Estimated by a model fitted to DFT

## β-Ga2O3 [C2/m], Li on Ga's site next to interstitial vanadium (V, which isn't a vacancy)
ML-HSE06 results
binding energy (positive if they attract) (between neutral defects): 6.8 eV

## rutile (TiO2), complex of the H_i defect and the Sn_Ti substitutional defect at nearest-neighbour separation
ML-estimated HSE06 results
charge-conserving binding energy for Sn_Ti(0) + H_i(0) → Sn_Ti–H_i(0): -0.07 eV

## alpha-quartz SiO2 [P3221], Sn on Si's site next to Sn on Si's site
ML-predicted HSE06 results
remark: shallow levels aren't counted
transition level for +1/0 relative to the VBM: 0.06 eV

## ZnS [F-43m], +1 state of diffusing Li interstitials, zinc-blende
estimated HSE06 results
migration barrier: 0.58 eV

## monoclinic ZrO2, O_i interstitial beside substitutional Ga on the Zr sublattice
surrogate HSE06 results
binding energy (positive if they attract) (between neutral defects): 1.12 eV

## zinc-blende GaAs, Ta atom at an interstitial site in the +1 charge state
ML-estimated HSE06 results
kinetic barrier to long-range diffusion: 1.55 eV

## 4H-SiC [P63mc], B_Si-Bi_C pair
ML-estimated HSE06 results
remark: shallow levels aren't counted
transition level above valence band (+2/+1): 0.13 eV

## rhombohedral LaAlO3 [R-3c], N at an O site paired with Sb substituting for Al
ML-HSE06 results
association energy for N_O(-1) + Sb_Al(0) → N_O–Sb_Al(-1): 0.32 eV

## zinc-blende AlAs, interstitial Au atoms [-1]
ML-r2SCAN results
long-range migration barrier: 0.71 eV

## 2H-WSe2 [P63/mmc], F occupying one Se site with an extra H atom between lattice sites as its nearest neighbour
ML-HSE06 results
association energy for F_Se(-1) + H_i(0) → F_Se–H_i(-1): 0.99 eV

## polar orthorhombic HfO2, Fe_i defect adjacent to an interstitial C atom
ML-HSE06 results
binding energy of the +2 complex: 0.47 eV

## diamond, Ge_C-Pt_C complex
ML-predicted HSE06 results
association energy for Ge_C(0) + Pt_C(+2) → Ge_C–Pt_C(+2): 0.29 eV

## fluorite CeO2, complex of the O vacancy and a vacant O site
surrogate HSE06 results
remark: shallow levels aren't counted
energy of the +2/+1 transition above the valence band top: 2.82 eV

## zinc-blende ZnSe, complex of In in place of one Zn atom and a Fe atom at an interstitial site
ML-predicted HSE06 results
binding energy of the neutral pair: 0.09 eV

## θ-Al2O3, substitutional Mn on the Al site as a nearest neighbour of substitutional La on the Al site
estimated HSE06 results
binding energy (positive if they attract) (La_Al(0) + Mn_Al(-1) → La_Al–Mn_Al(-1)): 0.1 eV

## diamond cubic Si, substitutional Se on the Si sublattice paired with a Co atom at an interstitial site
ML-estimated HSE06 results
charge-neutral pair binding energy: 0.63 eV

## wurtzite BeO, extra, interstitial O atom beside In substituting for Be
ML-estimated HSE06 results
E_B (neutral): 3.44 eV

## In0.5Ga0.5As, with In and Ga in alternate (001) planes (the real alloy is mostly random), Ta occupying one In site and the Ni-on-In substitution on neighbouring sites
ML-HSE06 results
binding energy of the +1 complex: 0.43 eV

## zinc-blende BN, Ni atom at an interstitial site beside Ga substituting for B
ML-HSE06 results
binding energy (positive if they attract) (between neutral defects): 0.49 eV

## litharge-type SnO, single Fe atom replacing Sn and La substituting for Sn side by side
ML-predicted HSE06 results
remark: shallow levels aren't counted
location of ε(0/-1) above the valence band edge: 0.58 eV

## zinc-blende BAs, Si atom occupying a B site beside Br at an As site
ML-estimated HSE06 results
charge-conserving binding energy for Br_As(0) + Si_B(+1) + 2 e⁻ → Br_As–Si_B(-1): 0.61 eV

## MgO, As atom at an interstitial site with charge +1, rock-salt
estimated r2SCAN results
migration enthalpy: 1.08 eV

## Cu2O [Pn-3m], In on Cu's site next to W on Cu's site
ML-estimated HSE06 results
binding energy (positive if they attract) (In_Cu(0) + W_Cu(+1) → In_Cu–W_Cu(+1)): 0.14 eV

## SrTiO3 [I4/mcm], interstitial Mo diffusion, tetragonal, charge +4
surrogate r2SCAN results
migration barrier: 2.28 eV

## ZrSiO4, As interstitial in charge state +3, zircon-type
estimated HSE06 results
migration barrier: 1.38 eV

## wurtzite GaN, As_N-C_i pair
estimated HSE06 results
energy released by the reaction As_N(0) + C_i(+1) → As_N–C_i(+1): 0.37 eV

## zinc-blende InP, C on P's site next to Y on In's site
surrogate HSE06 results
binding energy (positive if they attract) (C_P(-1) + Y_In(0) + h⁺ → C_P–Y_In(0)): 0.15 eV

## 2H-MoS2 [P63/mmc], Si on Mo's site next to W on Mo's site
surrogate HSE06 results
remark: shallow levels aren't counted
location of ε(-1/-2) above the valence band edge: 0.85 eV

## α-Ge, Te on Ge's site next to interstitial Na
ML-estimated HSE06 results
binding energy when E_F lies at mid-gap: -0.54 eV

## GaSb, P interstitial in charge state +1, zinc-blende
ML-predicted HSE06 results
migration enthalpy: 0.58 eV

## rutile SnO2 [P42/mnm], Hf_Sn-N_i complex
estimated HSE06 results
binding energy (positive if they attract) (Hf_Sn(0) + N_i(+2) → Hf_Sn–N_i(+2)): 0.44 eV

## w-AlN, substitutional Sb on the Al site in the first coordination shell of one K atom in an interstitial position
ML-estimated HSE06 results
remark: shallow levels aren't counted
-1/-2 ionization level above the VBM: 5.55 eV